Machine-learning estimates, not calculations

We ran ML-r2SCAN+rVV10 on Fm-3m Au(110) on P63/m LaBr3(10-10) (remark: this method failed a lab check: work of separation) and found that its work of separation is 0.4 J/m².

We ran ML-r2SCAN+rVV10 on MAX-phase Zr2InN(0001)/antiperovskite Ti3InN(111) and found that its work of separation is 4.1 J/m².